{"formula": "NbSe₂/1L HfSe₂ junction", "xc": "ML-r2SCAN+rVV10", "work of adhesion W_adh for rigid separation [J m-2]": 0.26}
{"formula": "Sb(011̄2)/1L MoS₂ junction", "xc": "ML-r2SCAN+rVV10", "work of adhesion W_adh for rigid separation [J m-2]": 0.36}
{"formula": "monolayer PtSe2 on Re(0001)", "xc": "ML-r2SCAN+rVV10", "work of adhesion W_adh for rigid separation [J m-2]": 1.74}
{"formula": "Ni(110)/1L MoSi₂N₄ junction", "xc": "ML-r2SCAN+rVV10", "work of adhesion W_adh for rigid separation [J m-2]": 0.78}
{"formula": "IrO₂(110)/1L SnSe₂ junction", "xc": "ML-r2SCAN+rVV10", "work of adhesion W_adh for rigid separation [J m-2]": 0.70}
{"formula": "monolayer PtS2 on AuAl2(111)", "xc": "ML-r2SCAN+rVV10", "work of adhesion W_adh for rigid separation [J m-2]": 1.14}
{"formula": "Hf(0001)/1L WSi₂N₄ junction", "xc": "ML-r2SCAN+rVV10", "work of adhesion W_adh for rigid separation [J m-2]": 0.31}
{"formula": "W(110)/1L WSi₂N₄ junction", "xc": "ML-r2SCAN+rVV10", "work of adhesion W_adh for rigid separation [J m-2]": 0.42}